All values below are estimates from a machine-learned model of what the named method would give, not calculations or measurements. Some random noise has been added.

The surrogate r2SCAN+rVV10 result for the relaxed work of separation (cost per unit area of detaching the film, with the impurity on the more favourable face) of the Bi(0001)/molybdenum disilicide-structured MoSi2(110) boundary decorated with hydrogen at an areal density of 7.3 nm^-2 (remark: this method has passed no lab check, and failed one on pairs that react) is 0.7 J m⁻².
The surrogate r2SCAN meta-GGA result for the interfacial segregation energy of one oxygen atom in an interstitial position at the interface of Si(110) with an overlayer of Mo3Si (remark: an idealized interface) is -0.8 eV.
The table lists the surrogate r2SCAN+rVV10 work of separation for the interface between Sn(100) and Al-terminated 211 MAX-structured V2AlC(0001) containing chlorine at 1.17 monolayer coverage (remark: this method has passed no lab check, and failed one on pairs that react) as 1.2 J m⁻².
The table lists the surrogate r2SCAN meta-GGA relaxed work of separation (cost per unit area of detaching the film, with the impurity on the more favourable face) for the Mg(0001)/β-YF3-structured YF3(010) junction incorporating 8.1 atoms of carbon per square nanometre (remark: not checked against measurements) as 0.49 J m⁻².
According to surrogate r2SCAN meta-GGA, the minimum segregation energy (interface minus semiconductor interior, at the most favourable site) for Lu5Si3 (relaxed from COD 7222809) on Ge(100) with the N_i defect at the interface (remark: an idealized interface) equals about -3.27 eV.
